# Predictions of a model fitted to DFT for materials that may not exist (not simulated directly)

Within ML-r²SCAN+rVV10, ML PtS2 contacted by Nb2CS2 is found to have a unrelaxed work of separation of 0.29 J/m².
ML HfSe2 contacted by Bi(01-12) was studied in ML-r²SCAN+rVV10, where its unrelaxed work of separation equals 0.34 J/m².
ML PtSe2 contacted by Pt3Sn(111) was studied in ML-r²SCAN+rVV10, where its unrelaxed work of separation equals 1.20 J/m².
Within ML-r²SCAN+rVV10, monolayer WSe2 on TaS2 is found to have a unrelaxed work of separation of 0.35 J/m².
ML InSe contacted by NiSi2(111) was studied in ML-r²SCAN+rVV10, where its unrelaxed work of separation equals 0.30 J/m².
Within ML-r²SCAN+rVV10, ML SnSe2 contacted by ZrC(100) is found to have a unrelaxed work of separation of 0.89 J/m².
Within ML-r²SCAN+rVV10, monolayer TiS3 on Bi(0001) is found to have a unrelaxed work of separation of 0.35 J/m².
Within ML-r²SCAN+rVV10, ML HfS2 contacted by Ag(111) is found to have a unrelaxed work of separation of 0.74 J/m².
Within ML-r²SCAN+rVV10, ML ZrS2 contacted by CoSi2(110) is found to have a unrelaxed work of separation of 0.78 J/m².
Within ML-r²SCAN+rVV10, monolayer antimonene on Ga(010) is found to have a unrelaxed work of separation of 0.97 J/m².
ML Bi2Te3 contacted by Y(0001) was studied in ML-r²SCAN+rVV10, where its unrelaxed work of separation equals 3.52 J/m².
ML GaSe contacted by TaC(100) was studied in ML-r²SCAN+rVV10, where its unrelaxed work of separation equals 0.61 J/m².
Within ML-r²SCAN+rVV10, ML arsenene contacted by Ni(111) is found to have a unrelaxed work of separation of 1.70 J/m².
Within ML-r²SCAN+rVV10, ML SnSe contacted by TiN(100) is found to have a unrelaxed work of separation of 0.79 J/m².
Within ML-r²SCAN+rVV10, ML WS2 contacted by NiAl(110) is found to have a unrelaxed work of separation of 0.58 J/m².
monolayer ZrS2 on VTe2 was studied in ML-r²SCAN+rVV10, where its unrelaxed work of separation equals 0.28 J/m².